Machine-learning estimates, not calculations

* bixbyite In₂O₃ [Ia3̄], Ti_In–S_O center: estimated DFT-HSE06 binding energy (positive if they attract) (Fermi level at the conduction band's bottom) 0.05 eV
* alpha-quartz GeO₂, Si_Ge–C_O center: ML-estimated DFT-HSE06 binding energy (positive if they attract) (C_O(-2) + Si_Ge(0) → C_O–Si_Ge(-2)) -0.14 eV
* ZnGaInO₄ [P2/m], V_Zn–Zn_Ga center, ordered alloy structure: ML-predicted DFT-HSE06 binding energy (positive if they attract) (between neutral defects) 1.27 eV
* 2H-MoS₂, Nᵢ–Ta_Mo center: surrogate DFT-HSE06 binding energy (positive if they attract) (Ta_Mo(-1) + N_i(0) → Ta_Mo–N_i(-1)) 0.21 eV
* ZB GaAs, Ti_Ga–F_As center: ML-estimated DFT-HSE06 binding energy (positive if they attract) (F_As(-2) + Ti_Ga(0) → F_As–Ti_Ga(-2)) 0.93 eV
* CaF₂ [Fm3̄m], Al_Ca–Al_Ca center: surrogate DFT-HSE06 (remark: shallow levels aren't counted) transition level above valence band (0/-1) 9.25 eV
* baddeleyite-type HfO₂, V_Hf–Cu_Hf center: ML-predicted DFT-HSE06 binding energy (positive if they attract) (between neutral defects) 1.24 eV
* zinc-blende GaP [F-43m], O on P's site next to W on Ga's site: ML-DFT-HSE06 (remark: shallow levels aren't counted) transition level above valence band (+1/0) 1.04 eV
* 3C-SiC [F4̄3m], carbon-vacancy-assisted migration of carbon-site oxygen, doubly negative: surrogate DFT-r2SCAN migration barrier 4.21 eV
* zinc blende Si₀.₅Ge₀.₅, Cᵢ–P_Si center, ordered alloy structure: ML-estimated DFT-HSE06 (remark: shallow levels aren't counted) transition level above valence band (+1/0) 0.47 eV
* AlN [P63mc], Sr migration by the interstitial mechanism, wurtzite, charge +2: ML-estimated DFT-r2SCAN migration barrier 1.16 eV
* zinc-blende ZnS [F-43m], Al on Zn's site next to B on Zn's site: ML-estimated DFT-HSE06 binding energy (positive if they attract) (Al_Zn(+1) + B_Zn(-1) → Al_Zn–B_Zn(0)) 0.61 eV
* 2H-WSe₂, Ti_W–Fe_W center: ML-DFT-HSE06 binding energy (positive if they attract) (Fermi level at mid-gap) -0.02 eV
* GaSb-I, O_Sb–F_Sb center: ML-predicted DFT-HSE06 binding energy (positive if they attract) (Fermi level at mid-gap) 0.96 eV
* α-SnO [P4/nmm], N on O's site next to Ti on Sn's site: surrogate DFT-HSE06 (remark: shallow levels aren't counted) transition level below conduction band (0/-1) 0.38 eV
* monoclinic ZrO2 [P21/c], B on Zr's site next to interstitial O: ML-estimated DFT-HSE06 (remark: shallow levels aren't counted) transition level above valence band (0/-1) 1.66 eV
* ordered Hf₀.₅Zr₀.₅O₂ [Pc], Coᵢ–Mg_Hf center, ordered alloy structure: estimated DFT-HSE06 (remark: shallow levels aren't counted) transition level above valence band (-1/-2) 4.59 eV
* zinc blende CdTe [F4̄3m], cadmium-vacancy-assisted migration of cadmium-site lanthanum, singly negative: surrogate DFT-HSE06 migration barrier 1.48 eV
* diamond cubic Si [Fd3̄m], Niᵢ–Nᵢ center: estimated DFT-HSE06 (remark: shallow levels aren't counted) transition level above valence band (0/-1) 0.76 eV
* quartz (SiO₂) [P3₂21], Ga_O–As_Si center: estimated DFT-HSE06 binding energy (positive if they attract) (As_Si(0) + Ga_O(-1) → As_Si–Ga_O(-1)) 2.38 eV
* hexagonal La₂O₃ [P3̄m1], Hᵢ–Mn_La center: ML-DFT-HSE06 binding energy (positive if they attract) (Mn_La(+1) + H_i(+1) → Mn_La–H_i(+2)) 0.35 eV
* beta-Si3N4 [P63/m], Ag on Si's site next to Se on N's site: ML-DFT-HSE06 (remark: shallow levels aren't counted) transition level below conduction band (0/-1) 4.03 eV
* cubic BAs [F-43m], F on As's site next to Si on B's site: estimated DFT-HSE06 binding energy (positive if they attract) (between neutral defects) 2.23 eV
* monoclinic Ga₂O₃, La_Ga–Ca_Ga center: ML-DFT-HSE06 binding energy (positive if they attract) (between neutral defects) 0.3 eV